Surrogate-model predictions

Im-3m Nb(110) on P63/mmc Ta3AlC2(0001) by ML-r²SCAN+rVV10 -> work of separation per unit area 5.36 J m-2
NiAs (10-11) (P6<sub>3</sub>/mmc) on a NbB<sub>2</sub> (0001) (P6/mmm) substrate by ML-r²SCAN+rVV10 -> work of separation per unit area 4.3 J m-2
Bi (0001) on a Si<sub>2</sub>N<sub>2</sub>O (110) substrate by ML-r²SCAN+rVV10 (remark: this method failed its lab check) -> interface separation energy 0.51 J m-2
Y<sub>2</sub>C (0001) (R-3m) on a Cu<sub>2</sub>MgSiS<sub>4</sub> (010) (Pmn2<sub>1</sub>) substrate by ML-r²SCAN+rVV10 (remark: this method failed a lab check: work of separation) -> work of separation per unit area 1.61 J m-2
Ba<sub>2</sub>Bi<sub>2</sub>O<sub>5</sub> (10-1) (P2<sub>1</sub>/c) on a LiI (111) (Fm-3m) substrate by ML-r²SCAN+rVV10 -> work of separation per unit area 0.78 J m-2
PdCu<sub>3</sub> (110) (Pm-3m) on a HfS<sub>3</sub> (001) (P2<sub>1</sub>/m) substrate by ML-r²SCAN+rVV10 (remark: this method failed a lab check: work of separation) -> work of separation per unit area 1.41 J m-2
Bi<sub>2</sub>GeO<sub>5</sub> (100) (Cmc2<sub>1</sub>) on a SrWO<sub>4</sub> (001) (I4<sub>1</sub>/a) substrate by ML-r²SCAN+rVV10 -> work of separation per unit area 1.06 J m-2
ZrTe (10-11) (P-6m2) on a NaCl (100) (Fm-3m) substrate by ML-r²SCAN+rVV10 (remark: this method failed a lab check: work of separation) -> work of separation per unit area 0.4 J m-2